Estimates, from a fitted model

For each compound: ML-estimated band gap [eV]; ML-estimated static dielectric constant; ML-estimated total thermal conductivity [W/(m K)]; ML-estimated elastic modulus [gigapascals]
Sr0.9Ba2.1Ti2O5F4: 3.49 34 1.6 108
Mg0.07Ga1.93O3: 5.08 11 10 218
SnBi5IO8: 2.44 36 1.0 71
Na0.1Ti0.9O2: 3.25 33 3.4 163
La(LiTe)3: 1.87 15 1.3 49.0
NaTbSe4: 1.62 13 1.2 48.1
K2Mn3WI2O14: 2.50 13 1.1 65
NaB3As2Se10: 2.10 10 1.2 26.1